Surrogate-model predictions

Calculations on a tetragonal YSi2(001)/fcc Co(100) stack with surrogate r2SCAN+rVV10 yield an ideal work of separation (W_sep) of 3.84 J/m2.
With surrogate r2SCAN+rVV10, we obtain for a tetragonal Sn(101)/cubic SrTl(110) stack an ideal work of separation (W_sep) of 1.31 J/m2.
With surrogate r2SCAN+rVV10, we obtain for P6422 TaSi2(10-10) on Pm-3m TbMg(100) an ideal work of separation (W_sep) of 3.23 J/m2.
Calculations on a rhombohedral Pt3Te4(0001)/hexagonal Sc5Si3(0001) stack with surrogate r2SCAN+rVV10 yield an ideal work of separation (W_sep) of 1.78 J/m2.
Calculations on F-43m Li2AgSb(100) on Fm-3m LaP(100) with surrogate r2SCAN+rVV10 yield an ideal work of separation (W_sep) of 1.03 J/m2.
Calculations on a half-Heusler LiZnP(110)/tetragonal BaCu2O2(100) stack with surrogate r2SCAN+rVV10 yield an ideal work of separation (W_sep) of 1 J/m2.
Calculations on P63/mmc Ru(0001) on P63/mmc AuSn(10-11) with surrogate r2SCAN+rVV10 yield an ideal work of separation (W_sep) of 2.87 J/m2.
Calculations on a rhombohedral PdCoO2(01-15)/cubic K2PtCl6(100) stack with surrogate r2SCAN+rVV10 (remark: this method failed a lab check: work of separation) yield an ideal work of separation (W_sep) of 0.81 J/m2.
With surrogate r2SCAN+rVV10, we obtain for an orthorhombic LaYO3(110)/cubic GeTe(110) stack an ideal work of separation (W_sep) of 0.7 J/m2.
Calculations on a cubic CaO(100)/orthorhombic CrSBr(001) stack with surrogate r2SCAN+rVV10 yield an ideal work of separation (W_sep) of 0.32 J/m2.
Calculations on a hexagonal Zr5Ge3(10-10)/hexagonal Zn(0001) stack with surrogate r2SCAN+rVV10 yield an ideal work of separation (W_sep) of 2.84 J/m2.
With surrogate r2SCAN+rVV10, we obtain for an orthorhombic CrB(010)/tetragonal Ba2Nb5O9(001) stack an ideal work of separation (W_sep) of 4.23 J/m2.